A fitted model's guesses for possibly hypothetical materials (not first-principles results).

When tetragonal Hf8Pt3Ag [#123] is calculated with ML-r2SCAN, the ρλ product along the least favorable axis is 35 ×10⁻¹⁶ Ω m².